Every entry in this file is a machine-learned estimate of what the listed functional would return, not a calculated or measured result. Some random noise has been added.

Here the complex binding energy (neutral pair from neutral constituents, > 0 is attractive) for Au at an interstitial site next to a Bi-on-Se substitution in cubic zinc(II) selenide is given by ML-estimated HSE06 as about 1.25 eV.
The ML-estimated HSE06 total binding energy for a cluster of two Al and two Zn substituted next to a vacancy in elemental silicon-I (remark: all defects neutral) is 5.5 eV.
System: an interstitial C atom adjacent to Mo replacing Al in alpha-Al$_{2}$O$_{3}$ (#167); functional: ML-estimated HSE06; pairing energy for neutral defects (positive = bound): 2.7 eV.
The short answer is that the ML-estimated r²SCAN+rVV10 relaxed separation energy per unit area for the Au (111)/Si-terminated La₂SiO₅ (010) boundary decorated with 10.5 chlorine atoms per square nanometre (remark: this method failed a lab check: a work of adhesion's change between two substrates) is 0.8 J/m^2.
In this work, the E_bind (neutral defects, energy released on pairing) for the Na-F pair (Na_Si–Fᵢ) in zinc-blende Si₀.₅Ge₀.₅ (alloy in an ordered configuration) at the ML-estimated HSE06 level is 1.7 eV.
Modelling one nitrogen atom in place of a host Mo atom with the boron adatom as its nearest neighbour in 1L MoTe₂ (remark: all defects neutral) with ML-estimated HSE06, one finds that the defect-pair binding energy is 3.02 eV.
For reference, the ML-estimated r2SCAN relaxed work of separation (cost per unit area of detaching the film, with the impurity on the more favourable face) for Tl (0001) deposited over chlorine at a coverage of 0.56 ML on TaC (001) (remark: not checked against measurements) is about 0.3 J/m^2.
Density functional theory with ML-estimated HSE06 puts the pair binding energy (energy of the isolated neutral defects minus that of the neutral pair) for the oxygen adatom adjacent to scandium substituting for W in 1L WSe₂ at 1.3 eV.
Note that the ML-estimated HSE06 sequential binding energy (energy with which the preformed neutral cluster holds one further neutral interstitial) for scandium at an interstitial site trapped by a single Al3V defect in Si (silicon) is 2.0 eV.
The ML-estimated HSE06 binding energy Eb for neutral pair from neutral constituents (> 0 is attractive) for P on Ge's site next to Zn on Ge's site in diamond-cubic Ge (Fd-3m) is about 1.39 eV.
